Machine-learning estimates, not calculations

corundum aluminium oxide (R-3c, #167), interstitial Re (Re$_{\mathrm{i}}$) diffusion, neutral charge state / ML-estimated r2SCAN / migration barrier 2.23 eV
monoclinic zirconium oxide (P2$_1$/c, #14), complex of S at the O position and the O vacancy / surrogate HSE06 (remark: shallow levels aren't counted) / charge-state transition level (1+/2+) referenced to the VBM 4.14 eV
cubic diamond (carbon), complex of substitutional O and Be in an interstitial position / ML-HSE06 / pair binding energy (O$_{\mathrm{C}}^{•}$ + Be$_{\mathrm{i}}^{•}$ -> (O$_{\mathrm{C}}$–Be$_{\mathrm{i}}$)$^{••}$, positive if bound) 0.72 eV
zincite (zinc(II) oxide), complex of Te at the O position and Na in an interstitial position / ML-HSE06 / pair binding energy (Te$_{\mathrm{O}}^{•}$ + Na$_{\mathrm{i}}^{•}$ -> (Te$_{\mathrm{O}}$–Na$_{\mathrm{i}}$)$^{••}$, positive if bound) -0.06 eV
bixbyite In2O3 (Ia-3), Se on O's site next to interstitial H / ML-predicted HSE06 / pair binding energy (Se$_{\mathrm{O}}^{••••••}$ + H$_{\mathrm{i}}^{•}$ -> (Se$_{\mathrm{O}}$–H$_{\mathrm{i}}$)$^{•••••••}$, positive if bound) -1.63 eV
fluorite cerium(IV) oxide, complex of Zn at the Ce position and Fe in an interstitial position / ML-estimated HSE06 / pair binding energy (Fermi energy at mid-gap, positive if bound) 1.91 eV
HfZrO$_4$ (HZO) (Pc, #7), complex of W at the Hf position and Co in an interstitial position, alloy with ordered site occupancy / ML-HSE06 (remark: shallow levels aren't counted) / charge-state transition level (1+/2+) referenced to the VBM 3.24 eV
rutile stannic oxide, complex of Li at the Sn position and Cr in an interstitial position / ML-HSE06 / pair binding energy (Li$_{\mathrm{Sn}}$′′ + Cr$_{\mathrm{i}}^{••}$ -> (Li$_{\mathrm{Sn}}$–Cr$_{\mathrm{i}}$)$^{×}$, positive if bound) 4.64 eV
wurtzite beryllia, complex of N in an interstitial position and N in an interstitial position / estimated HSE06 (remark: shallow levels aren't counted) / charge-state transition level (0/1+) referenced to the VBM 2.7 eV
HfSiO4 (I41/amd), S on O's site next to Sb on Hf's site / ML-estimated HSE06 (remark: shallow levels aren't counted) / charge-state transition level (1-/1+) referenced to the VBM 4.27 eV
zinc-blende SiGe (F-43m), Al on Si's site next to interstitial F, an ordered alloy / estimated HSE06 / pair binding energy (Al$_{\mathrm{Si}}$′ + F$_{\mathrm{i}}$′ -> (Al$_{\mathrm{Si}}$–F$_{\mathrm{i}}$)′′, positive if bound) -0.21 eV
InGaZnO$_4$ (IGZO) (P2/m, #10), complex of Ca at the Ga position and Co in an interstitial position, alloy with ordered site occupancy / ML-estimated HSE06 / pair binding energy (Ca$_{\mathrm{Ga}}$′ + Co$_{\mathrm{i}}^{••}$ -> (Ca$_{\mathrm{Ga}}$–Co$_{\mathrm{i}}$)$^{•}$, positive if bound) 1.02 eV